compound  space group  system  method  result
Ti4Cr3Zn  P6_3/mcm  -  ML-DFT-r2SCAN  bulk modulus B_0 102 GPa
Rb2CeCoO4(100) slab  I-4  from the bulk band edges  ML-DFT-HSE06  ionization potential (IP) 4.09 eV
TiAl2Sn  Fm-3m  -  ML-DFT-r2SCAN  predicted bandgap energy 0.00 eV
CuInHfS3  Cmcm  -  ML-DFT-r2SCAN  m_e* 0.65 m_0